Approximate values from a learned model for real and hypothetical materials (not calculations)

Ta3N5(011) (pseudobrookite type)–W(110) interface by ML-r2SCAN+rVV10 -> interfacial distance 1.1 Å
Cu(001) on Hf-ended SrHfO3(010) (orthorhombic perovskite structure) by ML-r2SCAN+rVV10 -> interfacial distance 2.0 Å
Bi2O3(010) (bismite type)–CuZn(110) interface by ML-r2SCAN+rVV10 -> interfacial distance 2.1 Å
Li2O(110) (antifluorite type)–Cu(111) interface by ML-r2SCAN+rVV10 -> interfacial distance 2.2 Å
AlF3(11−20) (rhombohedral trifluoride type)–Ni(001) interface by ML-r2SCAN+rVV10 -> interfacial distance 2.1 Å
Ta2O5(110) (B-type pentoxide type)–Ba(110) interface by ML-r2SCAN+rVV10 -> interfacial distance 1.5 Å
TaSi2(11−21) (C40 type)–Ba(110) interface by ML-r2SCAN+rVV10 -> interfacial distance 2.4 Å
Al-terminated Ti2AlC(0001) (211 MAX type)–Al(111) interface by ML-r2SCAN+rVV10 -> interfacial distance 2.3 Å
ZrSi(111) (FeB type)–Al3Sc(111) interface by ML-r2SCAN+rVV10 -> interfacial distance 1.6 Å
W(110) on ScPO4(100) (zircon structure) by ML-r2SCAN+rVV10 -> interfacial distance 2.0 Å
TiAl-terminated Ti3AlC(001) (antiperovskite type)–Pt(001) interface by ML-r2SCAN+rVV10 -> interfacial distance 1.9 Å
LaOBr(001) (matlockite type)–Cu(111) interface by ML-r2SCAN+rVV10 -> interfacial distance 2.8 Å